Machine-learning estimates, not calculations

Crystal & Functional & Remark & Work of separation per unit area [J m-2] \\
\hline
Na2O(111) (Fm-3m)/InSe(0001) (P-6m2) & ML-estimated r²SCAN+rVV10 & - & 0.32 \\
Fe3Si(111) (Fm-3m)/MgPd(111) (Pm-3m) & ML-estimated r²SCAN+rVV10 & - & 2.99 \\
Pm-3m NbIr3(110) on I4/mmm HfH2(112) & ML-estimated r²SCAN+rVV10 & - & 4.08 \\
Mo2C(010) (Pbcn)/Mo(110) (Im-3m) & ML-estimated r²SCAN+rVV10 & - & 5.18 \\
MgAu(100) (Pm-3m)/BaSiO3(001) (P212121) & ML-estimated r²SCAN+rVV10 & this method failed a lab check: work of separation & 0.71 \\
ScSi(001) (Cmcm)/Ag3Sn(001) (Pmmn) & ML-estimated r²SCAN+rVV10 & - & 1.61 \\
LaPt2(110) (Fd-3m)/Nb2GaC(0001) (P63/mmc) & ML-estimated r²SCAN+rVV10 & - & 4.1 \\
NdTe(100) (Fm-3m)/Ir(111) (Fm-3m) & ML-estimated r²SCAN+rVV10 & - & 2.73 \\
P63mc GaN(10-10) on R-3m CsICl2(10-11) & ML-estimated r²SCAN+rVV10 & - & 1.06 \\
NbSi2(0001) (P6222)/SnO2(100) (P42/mnm) & ML-estimated r²SCAN+rVV10 & this method failed a lab check: work of separation & 2.21 \\
MgSe(100) (Fm-3m)/BiOF(001) (P4/nmm) & ML-estimated r²SCAN+rVV10 & - & 1.13 \\
MoSi2(101) (I4/mmm)/Y6WO12(10-11) (R-3) & ML-estimated r²SCAN+rVV10 & this method failed a lab check: work of separation & 2.09 \\
Mo3B2(100) (P4/mbm)/TaC(100) (Fm-3m) & ML-estimated r²SCAN+rVV10 & - & 4.01 \\
AuSn4(010) (Ccce)/PtCoO2(11-20) (R-3m) & ML-estimated r²SCAN+rVV10 & - & 1.91 \\
Pm-3m HoHg(111) on F-43m ZnTe(111)A & ML-estimated r²SCAN+rVV10 & this method failed a lab check: work of separation & 1.8 \\
Au(110) (Fm-3m)/Pd4S(001) (P-421c) & ML-estimated r²SCAN+rVV10 & - & 2.72 \\